Task: estimate the ML-r2SCAN result for Mg3Cd2O4F2 (P-6m2).
Answer: hole mass 2.15 m0

Q: What does ML-r²SCAN+rVV10 give for MnGe$_{2}$S$_{6}$F$_{3}$ (P$\bar{1}$)?
A: The hole mass is 3.3 m0.

Task: estimate the ML-r²SCAN+U+rVV10 result for Rb3KCl6 (C2/c).
Answer: hole mass 11.2 m0

Task: estimate the ML-r2SCAN result for Sr2AlSbS5 (Cmc21).
Answer: hole mass 0.86 m0

Task: estimate the ML-r²SCAN+rVV10 result for PoCl$_{3}$F (C2/m).
Answer: hole mass 2.52 m0

Q: What does ML-r2SCAN give for KMoON$_{4}$H (P$\bar{1}$)?
A: The hole mass is 4.0 m0.

Q: What does ML-r2SCAN give for CuHgPu2O8 (Pm)?
A: The hole mass is 5.0 m0.

Task: estimate the ML-r²SCAN+rVV10 result for Hf7Mg7SnI25Cl21 (P2221).
Answer: hole mass 3.06 m0

Q: What does ML-r²SCAN+U give for Ba2CuTeO6 (R-3m)?
A: The hole mass is 4.6 m0.

Task: estimate the ML-r2SCAN result for Na$_{3}$Y$_{4}$SbO$_{8}$ (Imma).
Answer: hole mass 0.95 m0

Task: estimate the ML-r²SCAN+rVV10 result for ordered SnSe$_{1.5}$S$_{0.5}$ (R$\bar{3}$m).
Answer: hole mass 0.84 m0

Q: What does ML-HSE06+SOC give for Sc$_{2}$IrO$_{5}$ (P$\bar{1}$)?
A: The hole mass is 3.4 m0.

Q: What does ML-r2SCAN give for Sr5(BTe3)3Br (C2221)?
A: The hole mass is 0.79 m0.

Q: What does ML-r²SCAN+rVV10 give for Fe2CO2F6 (Ima2)?
A: The hole mass is 11.0 m0.

Task: estimate the ML-r²SCAN+U+rVV10 result for Mg3MnCl8 (R-3m).
Answer: hole mass 3.21 m0

Task: estimate the ML-r2SCAN result for Cs$_{2}$SrPu$_{2}$O$_{7}$ (I4/mmm).
Answer: hole mass 5.6 m0